# Predictions of a model fitted to DFT for materials that may not exist

Within ML-r²SCAN, MgLa on GaSb(110) is found to have an interface energy of -1.82 J/m².
LaTe on AlN(10-10) was studied in ML-r²SCAN, where its interface energy equals 1.75 J/m².
Within ML-r²SCAN, β-Ga2O3 (001) contacted by yttrium antimonide is found to have an interface energy of -2.34 J/m².
Within ML-r²SCAN, CdZnTe2 (001) contacted by yttrium dicarbide is found to have an interface energy of -0.53 J/m².
Within ML-r²SCAN, Mo3Ge on InAs(001) is found to have an interface energy of 1.31 J/m².
AlGaN2 (10-10) contacted by zirconium monosilicide was studied in ML-r²SCAN, where its interface energy equals 1.11 J/m².
Within ML-r²SCAN, CdZnTe2 (001) contacted by cobalt disilicide is found to have an interface energy of 1.55 J/m².
aluminum nitride (000-1) contacted by titanium aluminum carbide 312 was studied in ML-r²SCAN, where its interface energy equals -0.27 J/m².